Machine-learning estimates, not calculations

Within ML-predicted DFT-HSE06, a magnesium substitutional on carbon paired with a tin substitutional on silicon in 4H-silicon carbide in P6<sub>3</sub>mc is found to have a binding energy E<sub>b</sub> for Mg<sub>C</sub> (q = 0) + Sn<sub>Si</sub> (q = 0) → (Mg<sub>C</sub>–Sn<sub>Si</sub>) (q = 0) (isolated defects minus complex) of 0.6 eV.

Within estimated DFT-HSE06, B on Hf's site next to interstitial Fe in monoclinic HfO2 in P21/c is found to have a binding energy E<sub>b</sub> for B<sub>Hf</sub> (q = 0) + Fe<sub>i</sub> (q = +3) → (B<sub>Hf</sub>–Fe<sub>i</sub>) (q = +3) (isolated defects minus complex) of 2.6 eV.

A sulfur substitutional on oxygen paired with a silicon substitutional on zirconium in monoclinic zirconia in P2<sub>1</sub>/c was studied in ML-predicted DFT-HSE06, where its binding energy E<sub>b</sub> for n-type limit, E<sub>F</sub> = E<sub>c</sub> (isolated defects minus complex) equals 0.79 eV.

An iron substitutional on aluminum paired with beryllium at an interstitial site in α-alumina in R-3c was studied in ML-estimated DFT-HSE06, where its binding energy E<sub>b</sub> for Fe<sub>Al</sub> (q = 0) + Be<sub>i</sub> (q = +2) → (Fe<sub>Al</sub>–Be<sub>i</sub>) (q = +2) (isolated defects minus complex) equals 0.16 eV.